Rough figures, taken from calculations and perturbed at random.

In the case of the Si (111)/TaCr2 interface (remark: this method failed its lab check), the barrier height Φ_Bp from approximate r2SCAN with HSE06 band edges is about 0.55 eV.
The approximate r2SCAN value of the solute segregation energy ΔE_seg referenced to a bulk-like site in Si for the Ge/Si(001) heterostructure with an interfacial Ge or Si atom replaced by Se (1.69×10¹⁴ per cm²) is 0.06 eV.
Result for the tin-nitrogen pair (Sn_Hf–N_O) in baddeleyite-type HfO2, approximate r2SCAN level, pairing energy for N_O (q = +2) + Sn_Hf (q = 0) -> (N_O–Sn_Hf) (q = +2) (energy released on pairing): about 0.22 eV.
Within the approximate r2SCAN+rVV10 approximation, the separation work for Pm-3n W(100) on Fm-3m LaMg3(100) takes the value 3.33 J m-2.
We consider the vacancy-chlorine pair (V_O–Cl_O) in baddeleyite (ZrO2), for which the approximate PBE0 transition level ε(1+/0) measured from the VBM is 5.4 eV.
Within approximate r2SCAN with HSE06 band edges, the barrier height Φ_Bp for the Ge (001)/TiRh3 interface (remark: this method failed its lab check) comes to about 0.35 eV.
